Surrogate-model predictions

Within ML-predicted HSE06 hybrid DFT, germanium substituting for silicon neighboring the iron interstitial in low quartz (silica) (remark: shallow levels aren't counted) is found to have a charge-state transition level (+1/0) referenced to the VBM of 4.03 eV.
Rhenium substituting for indium neighboring zinc substituting for indium in bixbyite indium(III) oxide in Ia-3 was studied in ML-predicted HSE06 hybrid DFT, where its binding energy of the complex for neutral pair from neutral constituents (positive means attraction) equals 2.46 eV.
Interstitial titanium (Ti_i) diffusion in bixbyite yttria (neutral charge state) was studied in ML-HSE06 hybrid DFT, where its migration barrier equals 1.52 eV.
In migration by the interstitial mechanism in BeO in P63mc (wurtzite, charge +1) was studied in surrogate HSE06 hybrid DFT, where its migration barrier equals 0.82 eV.
Hafnium substituting for silicon neighboring the iron interstitial in β-silicon nitride in P63/m was studied in surrogate HSE06 hybrid DFT (remark: shallow levels aren't counted), where its charge-state transition level (+1/0) referenced to the VBM equals 2.91 eV.
Within ML-estimated r2SCAN meta-GGA, vanadium migration by the interstitial mechanism in Y3Al5O12 in Ia-3d (garnet, charge +2) is found to have a migration barrier of 1.1 eV.
Lanthanum substituting for tin neighboring the iron interstitial in tetragonal rutile tin dioxide was studied in ML-HSE06 hybrid DFT, where its binding energy of the complex for La_Sn (q = -1) + Fe_i (q = +2) -> (La_Sn-Fe_i) (q = +1) (positive means attraction) equals 1.29 eV.
Within ML-predicted r2SCAN meta-GGA, interstitial hafnium (Hf_i) diffusion in zinc blende ZnTe (4+ charge state) is found to have a migration barrier of 1.61 eV.
Fe on Al's site next to a vacancy of Al in alpha-Al2O3 in R-3c was studied in ML-estimated HSE06 hybrid DFT, where its binding energy of the complex for Fe_Al (q = 0) + V_Al (q = 0) -> (Fe_Al-V_Al) (q = 0) (positive means attraction) equals 1.02 eV.
Interstitial nitrogen (N_i) diffusion in zinc blende boron arsenide (neutral charge state) was studied in estimated r2SCAN meta-GGA, where its migration barrier equals 1.66 eV.
Manganese substituting for gallium neighboring zinc substituting for gallium in α-gallium nitride was studied in surrogate HSE06 hybrid DFT, where its binding energy of the complex for Fermi energy at the conduction band edge (positive means attraction) equals -0.48 eV.
Germanium substituting for magnesium neighboring manganese substituting for magnesium in rock salt magnesium oxide was studied in ML-predicted HSE06 hybrid DFT (remark: shallow levels aren't counted), where its charge-state transition level (+3/+2) referenced to the VBM equals 1.52 eV.
Within estimated HSE06 hybrid DFT, interstitial Fe next to interstitial Na in zinc-blende ZnS in F-43m is found to have a binding energy of the complex for Fermi energy at the valence band edge (positive means attraction) of -0.74 eV.
Sulfur substituting for arsenic neighboring the potassium interstitial in zinc blende gallium arsenide was studied in estimated HSE06 hybrid DFT, where its binding energy of the complex for S_As (q = +1) + K_i (q = +1) + 2 e⁻ -> (S_As-K_i) (q = 0) (positive means attraction) equals 0.06 eV.
Within ML-predicted HSE06 hybrid DFT, lithium substituting for gallium neighboring phosphorus substituting for arsenic in CuAu-I ordered InGaAs2 in P-4m2 (chemically ordered alloy) (remark: shallow levels aren't counted) is found to have a charge-state transition level (-1/-2) referenced to the VBM of 0.34 eV.
Within ML-predicted r2SCAN meta-GGA, interstitial tantalum (Ta_i) diffusion in 3C-silicon carbide (neutral charge state) is found to have a migration barrier of 1.74 eV.
The oxygen self-interstitial neighboring the vanadium interstitial in baddeleyite-type hafnia was studied in surrogate HSE06 hybrid DFT, where its binding energy of the complex for Fermi energy at mid-gap (positive means attraction) equals 1.86 eV.
Within ML-estimated HSE06 hybrid DFT, carbon substituting for zirconium neighboring lanthanum substituting for zirconium in HZO (HfZrO4) in Pc (chemically ordered alloy) (remark: shallow levels aren't counted) is found to have a charge-state transition level (+1/0) referenced to the VBM of 0.89 eV.
Within ML-predicted HSE06 hybrid DFT, an indium divacancy in IGZO (InGaZnO4) in P2/m (chemically ordered alloy) (remark: shallow levels aren't counted) is found to have a charge-state transition level (-3/-4) referenced to the VBM of 2.39 eV.
Within ML-predicted HSE06 hybrid DFT, interstitial tungsten (W_i) diffusion in diamond-cubic silicon (neutral charge state) is found to have a migration barrier of 2.08 eV.
Phosphorus substituting for copper neighboring the fluorine interstitial in cuprite (copper(I) oxide) was studied in estimated HSE06 hybrid DFT, where its binding energy of the complex for neutral pair from neutral constituents (positive means attraction) equals 1.81 eV.
Within ML-predicted HSE06 hybrid DFT, arsenic substituting for tin neighboring the lithium interstitial in α-tin monoxide in P4/nmm is found to have a binding energy of the complex for As_Sn (q = -1) + Li_i (q = +1) -> (As_Sn-Li_i) (q = 0) (positive means attraction) of 0.6 eV.
Within ML-estimated HSE06 hybrid DFT, aluminum substituting for zirconium neighboring niobium substituting for zirconium in zirconium silicate (ZrSiO4) in I41/amd (remark: shallow levels aren't counted) is found to have a charge-state transition level (-1/-2) referenced to the VBM of 5.86 eV.
Cadmium substituting for gallium neighboring the manganese interstitial in cubic gallium phosphide was studied in surrogate HSE06 hybrid DFT, where its binding energy of the complex for Fermi energy at mid-gap (positive means attraction) equals 0.68 eV.
Calcium substituting for molybdenum neighboring phosphorus substituting for sulfur in 2H-molybdenum disulphide in P63/mmc was studied in ML-predicted HSE06 hybrid DFT, where its binding energy of the complex for Ca_Mo (q = 0) + P_S (q = -1) + 2 h⁺ -> (Ca_Mo-P_S) (q = +1) (positive means attraction) equals 1.24 eV.
Silver substituting for boron neighboring lithium substituting for boron in h-boron nitride was studied in ML-HSE06 hybrid DFT, where its binding energy of the complex for Ag_B (q = 0) + Li_B (q = 0) -> (Ag_B-Li_B) (q = 0) (positive means attraction) equals 2.72 eV.
Within ML-estimated HSE06 hybrid DFT, germanium substituting for hafnium neighboring phosphorus substituting for silicon in hafnium silicate (HfSiO4) in I41/amd is found to have a binding energy of the complex for neutral pair from neutral constituents (positive means attraction) of 2.12 eV.
Within ML-predicted HSE06 hybrid DFT, phosphorus substituting for germanium neighboring the copper interstitial in α-quartz germania in P3121 (remark: shallow levels aren't counted) is found to have a charge-state transition level (+2/0) under the CBM of 1.97 eV.
Selenium substituting for fluorine neighboring a fluorine-site vacancy in cubic calcium fluoride was studied in ML-estimated HSE06 hybrid DFT, where its binding energy of the complex for Se_F (q = +2) + V_F (q = +1) -> (Se_F-V_F) (q = +3) (positive means attraction) equals -0.01 eV.
Fe on Ga's site next to Fe on Ga's site in beta-Ga2O3 in C2/m was studied in surrogate HSE06 hybrid DFT, where its binding energy of the complex for Fe_Ga (q = 0) + Fe_Ga (q = 0) -> (Fe_Ga-Fe_Ga) (q = 0) (positive means attraction) equals 0.1 eV.
Within estimated HSE06 hybrid DFT, tungsten substituting for lanthanum neighboring zinc substituting for lanthanum in rhombohedral LAO (remark: shallow levels aren't counted) is found to have a charge-state transition level (-3/-4) referenced to the VBM of 5.13 eV.
Chlorine substituting for tellurium neighboring the cobalt interstitial in cubic cadmium telluride was studied in ML-HSE06 hybrid DFT, where its binding energy of the complex for Cl_Te (q = +1) + Co_i (q = +1) -> (Cl_Te-Co_i) (q = +2) (positive means attraction) equals -0.16 eV.